Estimates, from a fitted model

It is well established that the ML-estimated fundamental band gap of Fe0.6Pt0.4AsS is 0.27 eV.

- TlSc(AsO3)2: ML-estimated band gap ~ 3.34 eV

"H0.88Sb0.12O2 (P42/mnm)","ML-estimated forbidden gap","5.0 electronvolts"

We study Ba0.8Ca0.2YAgS3, whose ML-estimated band gap is 2.6 eV.

Short answer: ML-estimated band gap of Nb2Tl4GeS13 is 1.75 electronvolts.

Among its properties, Ga10Ni8B12O41 has an ML-estimated fundamental gap of 4.10 eV.

As a reference point, Zr0.47Ti0.53O2 has an ML-estimated band gap of 3.5 eV.